Estimates for ideal, clean interfaces

When a Pm-3m ScRh<sub>3</sub>(110)/R-3m NaHoS<sub>2</sub>(10-14) junction is calculated with surrogate r2SCAN+rVV10 (remark: this method failed a lab check: work of separation), the interface separation energy is 1.77 J m-2. We ran surrogate r2SCAN+rVV10 on a P6<sub>3</sub>/mmc Hf(0001)/I4<sub>1</sub>/amd YPO<sub>4</sub>(110) junction (remark: this method failed a lab check: work of separation) and found that its interface separation energy is 1.52 J m-2. When a Fm-3m Ir(100)/R-3c NdAlO<sub>3</sub>(01-12) junction is calculated with surrogate r2SCAN+rVV10 (remark: this method failed a lab check: work of separation), the interface separation energy is 1.77 J m-2. When a P4/mmm MnPt(110)/Cmce CoGe<sub>2</sub>(201) junction is calculated with surrogate r2SCAN+rVV10, the interface separation energy is 2.98 J m-2. We ran surrogate r2SCAN+rVV10 on a Fd-3m HfMo<sub>2</sub>(111)/P-6m2 WC(10-10) junction and found that its interface separation energy is 5.57 J m-2. When CoAl(110) on LaAlO3(11−20) (rhombohedral perovskite structure) is calculated with surrogate r2SCAN+rVV10 (remark: this method failed a lab check: a work of adhesion's change between two substrates), the work of interfacial separation per unit area is 1.33 J m-2. We ran surrogate r2SCAN+rVV10 on a P-31c Ti<sub>6</sub>O(0001)/P4/mmm TaRu(110) junction and found that its interface separation energy is 4.91 J m-2. When P-31m Li2ZrF6(10-10) on R-3m AgInO2(01-12) is calculated with surrogate r2SCAN+rVV10, the interface separation energy is 0.43 J m-2. We ran surrogate r2SCAN+rVV10 on P63/mmc Zr2N2S(0001) on P-6m2 InSe(0001) and found that its interface separation energy is 0.25 J m-2. When P42/nmc ZrO2(001) on I-42d CuAlS2(110) is calculated with surrogate r2SCAN+rVV10, the interface separation energy is 1.51 J m-2. When Fm-3m NdSb(100) on Pm-3n V3Ge(100) is calculated with surrogate r2SCAN+rVV10, the interface separation energy is 2.58 J m-2. When a Pnma Ir<sub>2</sub>Si(001)/P6/mmm YSi<sub>2</sub>(10-10) junction is calculated with surrogate r2SCAN+rVV10, the interface separation energy is 4.01 J m-2. We ran surrogate r2SCAN+rVV10 on C2/c BiO2(100) on R-3m CdCN2(11-20) and found that its interface separation energy is 0.54 J m-2. We ran surrogate r2SCAN+rVV10 on a Fddd TiGe<sub>2</sub>(001)/P3<sub>1</sub>21 AlAsO<sub>4</sub>(0001) junction (remark: this method failed a lab check: work of separation) and found that its interface separation energy is 1.53 J m-2. We ran surrogate r2SCAN+rVV10 on Ru(0001)/YSi(010) (CrB structure) (remark: this method has passed no lab check, and failed one on pairs that react) and found that its work of interfacial separation per unit area is 3.01 J m-2. When a P4<sub>2</sub>/mnm MoO<sub>2</sub>(100)/P4/nmm ThOSe(001) junction is calculated with surrogate r2SCAN+rVV10 (remark: this method failed a lab check: work of separation), the interface separation energy is 0.3 J m-2.